Compound  Symmetry  Theory  Estimated bandgap energy [eV]
BaMg4As2Pd6Pb2  P2/m  ML-r2SCAN  0.00
tetragonal Mg-Ag-Zn compound MgAg4Zn5  No. 123  ML-r2SCAN  0.00